Machine-learning estimates for known or invented materials (not first-principles results):

When BCuSi (space group C2) is calculated with ML-r2SCAN, the plasma energy ħω_p is 3.0 eV.
When AuSnNb2S4 (space group P-3m1) is calculated with ML-r2SCAN, the plasma energy ħω_p is 3.2 eV.
We ran ML-r2SCAN on CaAl6Co6Pt27Rh3 (space group R3m) and found that its plasma energy ħω_p is 3.2 eV.
We ran ML-r2SCAN on Ca3Mg3Ru8 (space group Immm) and found that its plasma energy ħω_p is 3.6 eV.
When Y2CoAl4Si2 (space group I4/mmm) is calculated with ML-r2SCAN, the plasma energy ħω_p is 3.1 eV.
We ran ML-r2SCAN on Y12Zr3GeAs15Au2 (space group P4/mmm) and found that its plasma energy ħω_p is 3.0 eV.
When NdCo9Si2 (space group P4/mbm) is calculated with ML-r2SCAN, the plasma energy ħω_p is 2.9 eV.
We ran ML-r2SCAN on Ca2Ru12P7 (space group P-3) and found that its plasma energy ħω_p is 2.3 eV.
When Ag6Zn12Al (space group R-3) is calculated with ML-r2SCAN, the r2SCAN plasma frequency is 5.8 eV.
When Ca2SiAu3 (space group Fmmm) is calculated with ML-r2SCAN, the plasma energy ħω_p is 4.5 eV.
When niobium monoxide (space group Pm-3m) is calculated with ML-r2SCAN, the plasma energy ħω_p is 5.3 eV.
We ran ML-r2SCAN on Ca6Pt2In (space group Immm) and found that its plasma energy ħω_p is 2.2 eV.